Values estimated by a neural network.

crystal & symmetry & system & method & remark & result \\
\hline
Ca4Hg3Sb & Im-3m & (110) surface & ML-DFT-r2SCAN & - & E$_{surf}$ 0.6 J m⁻² \\
tetragonal Fe$_{2}$InO$_{2}$S$_{2}$I & I4mm, No. 107 & - & ML-DFT-HSE06 & - & predicted bandgap 1.3 eV \\
amorphous silicon strontium titanium oxide (Sr/(Si+Sr+Ti) = 0.37, Ti/(Si+Sr+Ti) = 0.13) & - & - & ML-DFT-HSE06 & a learned potential made the glass & predicted bandgap with tail states 4.7 eV \\
orthorhombic MgZn$_{2}$S$_{3}$ & Pmna, No. 53 & - & ML-r²SCAN+rVV10 & - & E$_{form}$ -1.2 eV/atom \\
cubic Ni$_{5}$RhS$_{8}$ & F$\bar{4}$3m, No. 216 & - & ML-DFT-r2SCAN & - & bulk elastic modulus 112 GPa \\
Al$_{0.125}$Ga$_{0.875}$Sb/GaAs, pseudomorphic on AlAs$_{0.5}$Sb$_{0.5}$(001) & - & - & ML-HSE06+SOC & this method failed a lab check & band offset VBM(Al$_{0.125}$Ga$_{0.875}$Sb) − VBM(GaAs) 0.6 eV \\
SrCaF4 & I41/amd & (310) surface, from the bulk band edges & ML-DFT-r2SCAN & - & IP 8.4 eV \\
trigonal Ba$_{3}$Al$_{3}$NbSi$_{2}$O$_{14}$(10$\bar{1}$0) & P321, No. 150 & - & ML-DFT-r2SCAN & - & IP 5.6 eV \\